A machine-learned model estimated all of the following values to approximate the stated functional; they are not calculations or measurements. Some random noise has been added.

The ML-predicted r2SCAN solute segregation energy (energy with the dopant at its preferred interface site less that with it in the semiconductor) for the Cr_i defect at an interface site in the Pt2Sn3/Si(001) stack (remark: an idealized interface) is -0.5 eV.
In this work, the segregation energy (negative when the best interface site is more stable than a site inside the semiconductor) for substitutional Se at the plane of contact between a-Sc0.8Y0.2O1.5 and Si(001) (remark: an idealized interface; a learned potential made the glass) at the ML-predicted r2SCAN level is -0.79 eV.
We consider the vanadium interstitial at the buried interface of a-Al0.9Mg0.1O1.45-covered SiGe(001) (remark: an idealized interface; a learned potential made the glass), for which the ML-predicted r2SCAN segregation energy (negative when the best interface site is more stable than a site inside the semiconductor) is -1.8 eV.
Checked the ML-predicted r2SCAN segregation energy per dopant atom for Yb (fcc) on Si(001) with the Sb-on-Si substitution at the interface (remark: an idealized interface) and got -1.5 eV.
Property: segregation energy (energy change on moving the dopant from inside the semiconductor to its most stable interface site); system: an extra N atom between lattice sites sitting between the BeAu film and the Si(111) surface (remark: an idealized interface); ML-predicted r2SCAN value: about -1.1 eV.
The ML-predicted r2SCAN functional places the segregation energy per atom (most stable interface position minus a position inside the semiconductor) for one Li atom in an interstitial position at the interface between ScAg (relaxed from COD 1509537) and Si(110) (remark: an idealized interface) at -0.3 eV.
ML-predicted r2SCAN bulk-to-interface segregation energy for an interface between Ni3Sb and Si(001) containing a single C interstitial (remark: an idealized interface): about -1.8 eV.
The ML-predicted r2SCAN prediction for the interfacial segregation energy (energy at the preferred interface site, taking the semiconductor interior as zero) of an extra O atom between lattice sites at the Si(001) face beneath a layer of Na (remark: an idealized interface) is about -1.5 eV.
The ML-predicted r2SCAN number for the segregation energy (best interface site versus semiconductor bulk, negative values favour pile-up) of the C_i defect in the interfacial region of SrSi/Si(110) (remark: an idealized interface) is -2.6 eV.
For the LaSi (FeB type)/SiGe(001) heterointerface hosting an interstitial Au atom (remark: an idealized interface), we find the ML-predicted r2SCAN segregation energy per atom (most stable interface position minus a position inside the semiconductor) to be about -2.7 eV.
Estimated segregation energy (best interface site versus semiconductor bulk, negative values favour pile-up) for the P_Si substitutional defect at the interface of Si(001) with an overlayer of LaCu2 (remark: an idealized interface) (ML-predicted r2SCAN): -1.4 eV.
